Machine-learning estimates, not calculations

Within surrogate HSE06, Ca on B's site next to a vacancy of B in BN (space group F-43m) (remark: shallow levels aren't counted) is found to have a transition level above valence band (-3/-4) of 4.61 eV.

A pair made of a Re atom occupying an Al lattice site and vanadium at an interstitial site in aluminum nitride was studied in ML-HSE06, where its binding energy (positive if they attract) (Re_Al(0) + vanadium_i(+1) → Re_Al–vanadium_i(+1)) equals 1.32 eV.

F migration by the vacancy mechanism in GaAs (space group F-43m) (zinc-blende, on As's site, paired with a vacancy of As, charge +1) was studied in estimated r²SCAN, where its migration barrier equals 2.52 eV.

A pair made of an In atom occupying a C lattice site and a vanadium atom occupying a Si lattice site in 4H-silicon carbide was studied in ML-HSE06, where its binding energy (positive if they attract) (In_C(0) + vanadium_Si(+1) → In_C–vanadium_Si(+1)) equals 1.43 eV.

Within ML-HSE06, the Feᵢ-Hᵢ associate in baddeleyite (zirconia) is found to have a binding energy (positive if they attract) (Fe_i(0) + H_i(-1) → Fe_i–H_i(-1)) of 0.3 eV.

Within ML-predicted HSE06, the Ga_{O}-N_{O} associate in alpha-quartz silica (remark: shallow levels aren't counted) is found to have a transition level above valence band (+1/0) of 3.37 eV.

Within ML-predicted HSE06, the N_{O}-Sc_{Hf} associate in monoclinic hafnium oxide (space group P2₁/c) is found to have a binding energy (positive if they attract) (between neutral defects) of 1.64 eV.

Within estimated r²SCAN, the Re–vacancy pair moving on the La sublattice in hexagonal lanthanum oxide (singly positive) is found to have a migration barrier of 2.37 eV.

Within ML-estimated HSE06, a defect pair of zinc at the boron position and phosphorus at the boron position in cubic BAs (remark: shallow levels aren't counted) is found to have a transition level above valence band (0/-1) of 1.68 eV.

Within estimated r²SCAN, the N–vacancy pair moving on the S sublattice in zinc-blende ZnS (triply positive) is found to have a migration barrier of 1.72 eV.

The N_{Ge}-Cᵢ associate in germanium was studied in ML-HSE06, where its binding energy (positive if they attract) (between neutral defects) equals 2.71 eV.

Within ML-predicted r²SCAN, the Cd–vacancy pair moving on the Si sublattice in silicon (singly positive) is found to have a migration barrier of 1.4 eV.

Within ML-estimated HSE06, the Nb_{Ga}-Clᵢ associate in monoclinic gallium oxide (remark: shallow levels aren't counted) is found to have a transition level above valence band (0/-1) of 3.83 eV.

Within ML-estimated HSE06, the Ga_{Si}-Y_{Zr} associate in zircon-type ZrSiO₄ (remark: shallow levels aren't counted) is found to have a transition level above valence band (-1/-2) of 1.16 eV.

Ca on Zn's site next to a vacancy of O in wurtzite ZnO (space group P63mc) was studied in ML-HSE06 (remark: shallow levels aren't counted), where its transition level above valence band (+2/0) equals 1.72 eV.

Within ML-HSE06, the B_{Ga}-Sc_{Ga} associate in gallium antimonide is found to have a binding energy (positive if they attract) (between neutral defects) of 0.08 eV.